* AsTaO₄ (I4₁md), neutral O vacancy (V_O), O-rich: ML-r2SCAN formation energy E_f 3.95 eV
* LaNiAs₂ (Cmmm), neutral As vacancy (V_As), As-rich: ML-r2SCAN formation energy E_f 1.74 eV
* Sr₃IrO₆ (R3̄), neutral O vacancy (V_O), O-rich: ML-r2SCAN formation energy E_f 3.40 eV
* Bi₄As₂Te₃ (P3̄m1), neutral Te vacancy (V_Te), Te-rich: ML-r2SCAN formation energy E_f 1.51 eV
* LiMgTiSbO6 (R3), neutral O vacancy, O-rich: ML-r2SCAN formation energy E_f 3.78 eV
* Ba3Al2N4 (Pnna), neutral Ba vacancy, Ba-rich: ML-r2SCAN formation energy E_f 3.82 eV
* Nd₂Cr (Pnma), neutral Cr vacancy (V_Cr), Cr-rich: ML-r2SCAN formation energy E_f 0.73 eV
* Nb₂PdTe₄ (C2/m), neutral Nb vacancy (V_Nb), Nb-rich: ML-r2SCAN formation energy E_f 1.72 eV
* Tm3RuGa2 (P4/mmm), neutral Tm vacancy, Tm-rich: ML-r2SCAN formation energy E_f 2.37 eV
* DySrPb (P63mc), neutral Sr vacancy, Sr-rich: ML-r2SCAN formation energy E_f 1.07 eV
* Y₂ZnTiO₆ (R3), neutral O vacancy (V_O), O-rich: ML-r2SCAN formation energy E_f 5.65 eV
* Nd₃Ga₅O₁₂ garnet, neutral O vacancy (V_O), O-rich: ML-r2SCAN formation energy E_f 5.02 eV